{"compound": "calcium manganese nitride CaMnN₂", "space_group": "I-42d", "method": "ML-r²SCAN", "average linear thermal expansion coefficient at 300 K [10⁻⁶/K]": 6.3}
{"compound": "MnFeSi2B3Rh", "space_group": "P21", "method": "ML-r2SCAN, quasi-harmonic to first order", "r2SCAN-calculated average linear thermal expansivity at T = 300 K [10⁻⁶/K]": 7.9}
{"compound": "scandium magnesium carbide Sc₃MgC", "space_group": "Pm-3m", "method": "ML-r²SCAN", "average linear thermal expansion coefficient at 300 K [10⁻⁶/K]": 8.2}
{"compound": "Ba₁₃Ge₅O₂₁", "space_group": "P-43m", "method": "ML-r2SCAN, quasi-harmonic to first order", "r2SCAN-calculated average linear thermal expansivity at T = 300 K [10⁻⁶/K]": 12.0}
{"compound": "Ba₃PN", "space_group": "Pmc2₁", "method": "ML-r²SCAN", "average linear thermal expansion coefficient at 300 K [10⁻⁶/K]": 13.9}
{"compound": "Ti₃Al₂Zn₅Ni₅ intermetallic", "space_group": "F-43m", "method": "ML-r2SCAN, quasi-harmonic to first order", "r2SCAN-calculated average linear thermal expansivity at T = 300 K [10⁻⁶/K]": 11.6}
{"compound": "BeIrSbSe₂", "space_group": "Pca2₁", "method": "ML-r²SCAN", "average linear thermal expansion coefficient at 300 K [10⁻⁶/K]": 7.1}
{"compound": "zinc indium nitride Zn₃InN₃", "space_group": "P6₃/mmc", "method": "ML-r2SCAN, quasi-harmonic to first order", "r2SCAN-calculated average linear thermal expansivity at T = 300 K [10⁻⁶/K]": 9.9}
{"compound": "La₃Gd₅Y₃P₃O₂₄", "space_group": "P-1", "method": "ML-r2SCAN, quasi-harmonic to first order", "r2SCAN-calculated average linear thermal expansivity at T = 300 K [10⁻⁶/K]": 8.0}
{"compound": "magnesium platinum silicide MgPt₂Si", "space_group": "P6₃/mmc", "method": "ML-r2SCAN, quasi-harmonic to first order", "r2SCAN-calculated average linear thermal expansivity at T = 300 K [10⁻⁶/K]": 11.1}
{"compound": "Ba15Tb2Sb5", "space_group": "P4/mmm", "method": "ML-r²SCAN", "average linear thermal expansion coefficient at 300 K [10⁻⁶/K]": 16.7}
{"compound": "Sr4GaSn", "space_group": "C222", "method": "ML-r2SCAN, quasi-harmonic to first order", "r2SCAN-calculated average linear thermal expansivity at T = 300 K [10⁻⁶/K]": 17.9}
{"compound": "Ba₅Si₂Bi₆", "space_group": "Fm-3m", "method": "ML-r2SCAN+rVV10, quasi-harmonic to first order", "r2SCAN-calculated average linear thermal expansivity at T = 300 K [10⁻⁶/K]": 16.0}
{"compound": "manganese boride MnB", "space_group": "Pnma", "method": "ML-r2SCAN, quasi-harmonic to first order", "r2SCAN-calculated average linear thermal expansivity at T = 300 K [10⁻⁶/K]": 6.9}
{"compound": "KNaPrTaO5", "space_group": "P1", "method": "ML-r2SCAN, quasi-harmonic to first order", "r2SCAN-calculated average linear thermal expansivity at T = 300 K [10⁻⁶/K]": 14.0}
{"compound": "ordered CdSe₀.₅S₀.₅", "space_group": "P-4m2", "method": "ML-r2SCAN, quasi-harmonic to first order", "r2SCAN-calculated average linear thermal expansivity at T = 300 K [10⁻⁶/K]": 4.0}
{"compound": "Ti2AlBr", "space_group": "P63/mmc", "method": "ML-r²SCAN", "average linear thermal expansion coefficient at 300 K [10⁻⁶/K]": 12.4}
{"compound": "titanium aluminum carbide Ti₃Al₃C₅", "space_group": "P6₃/mmc", "method": "ML-r²SCAN", "average linear thermal expansion coefficient at 300 K [10⁻⁶/K]": 6.3}
{"compound": "MgPd₂Eu intermetallic", "space_group": "P4/mmm", "method": "ML-r2SCAN, quasi-harmonic to first order", "r2SCAN-calculated average linear thermal expansivity at T = 300 K [10⁻⁶/K]": 16.2}
{"compound": "nickel ruthenium germanide NiRuGe₂", "space_group": "Pmc2₁", "method": "ML-r²SCAN", "average linear thermal expansion coefficient at 300 K [10⁻⁶/K]": 9.9}
{"compound": "Zn₄Fe₄TeS₇", "space_group": "Cc", "method": "ML-r2SCAN+rVV10", "average linear thermal expansion coefficient at 300 K [10⁻⁶/K]": 6.1}
{"compound": "Sn₃₁Ir₂Pt₇ intermetallic", "space_group": "Cm", "method": "ML-r2SCAN, quasi-harmonic to first order", "r2SCAN-calculated average linear thermal expansivity at T = 300 K [10⁻⁶/K]": 10.5}
{"compound": "AsO₂", "space_group": "Pna2₁", "method": "ML-r²SCAN", "average linear thermal expansion coefficient at 300 K [10⁻⁶/K]": 9.2}
{"compound": "higher manganese silicide Mn₄Si₇", "method": "ML-r2SCAN, quasi-harmonic to first order", "r2SCAN-calculated average linear thermal expansivity at T = 300 K [10⁻⁶/K]": 8.5}